A fitted model's guesses for possibly hypothetical materials (not first-principles results)

YV deposited on a-ZrO2 was studied in ML-r2SCAN (remark: a learned potential made the glass; this method failed a lab check), where its WF_eff equals 3.57 eV.
tetragonal Rb4Ag3Cl10 (rubidium silver chloride) [I4/mmm, No. 139] was studied in ML-r²SCAN+rVV10, where its estimated E_gap equals 0.00 eV.
N vacancy in Ca3YN3 [P21/c] was studied in ML-DD-RSH-CAM (remark: further charges may be stable), where its (0/-) CTL above the VBM equals 3.10 eV.
Within ML-HSE06+SOC, the In0.125Ga0.875As0.0625P0.9375/Al0.5Ga0.5As heterojunction, (001) orientation, at the in-plane lattice constant of GaAs (remark: this method failed a lab check) is found to have an E_c(Al0.5Ga0.5As) - E_c(In0.125Ga0.875As0.0625P0.9375) of 0.20 eV.
monoclinic Au1 Br1 Mo2 O8 [C2/m, No. 12] was studied in ML-r²SCAN+U, where its electron effective mass equals 1.20 mₑ.
Within ML-r2SCAN, a-Si0.63B0.23P0.08Ge0.06Ox (remark: a learned potential made the glass) is found to have a static relative permittivity of 3.87.
a RbYS2(10-14) (R-3m)/BaTiF6(01-12) (R-3m) junction was studied in ML-r²SCAN+rVV10 with HSE06 band edges, where its E_v(RbYS2) - E_v(BaTiF6) equals 5.00 eV.
monoclinic K1 O24 Si8 V4 Zn2 [P2, No. 3] was studied in ML-r2SCAN, where its bulk modulus K equals 72 GPa.
orthorhombic TlMnBr3 (thallium manganese bromide) [Pnma, No. 62] was studied in ML-r²SCAN+U+rVV10, where its electron effective mass equals 0.87 mₑ.
Within ML-r²SCAN+rVV10, C8H11Cl2O2SbCu [P-1] is found to have an E_f of -0.30 eV/atom.
orthorhombic As8 Bi1 O18 [Pmc2_1, No. 26] was studied in ML-r2SCAN, where its E_f equals -1.23 eV/atom.
a-Si0.51Sr0.32Al0.11Ta0.06Ox was studied in an ML model of a learned potential, where its mass density equals 3.49 g/cc.
rhombohedral intermetallic Sr3Rh7Sn2 [R-3m, No. 166] was studied in ML-PBEsol, where its G equals 48.0 GPa.
Within ML-HSE06+SOC, Zn0.5625Cd0.4375S/In0.375Al0.625As0.25P0.75 on Al0.0625Ga0.9375As(001) (remark: this method failed a lab check) is found to have an E_v(Zn0.5625Cd0.4375S) - E_v(In0.375Al0.625As0.25P0.75) of -0.90 eV.
Within ML-r²SCAN with HSE06 band edges, a Tl_Pb center in orthorhombic C2 Ca1 O6 Pb1 [Pmc2_1, No. 26] (remark: further charges may be stable) is found to have a (0/-) CTL above the VBM of 1.70 eV.
amorphous Cu75La25 oxide was studied in ML-r²SCAN+rVV10 (remark: a learned potential made the glass), where its mass density equals 5.94 g/cc.